Estimates, from a fitted model

# ML-estimated average volume per atom [Å³]; ML-estimated thermal conductivity [W/(m K)]; ML-estimated elastic modulus [gigapascals]; ML-estimated bulk modulus [GPa]; ML-estimated heat of formation [eV/atom]
barium zinc bismuth sulfide (Ba₂Zn₂Bi₂S): 30.2, 0.83, 53, 38.2, -0.94
CeTe₈O₆F₄ (C2/c): 20.3, 1.35, 42, 33.2, -1.54
hafnium silver sulfide (HfAgS₂): 19.87, 2.48, 73, 79, -1.24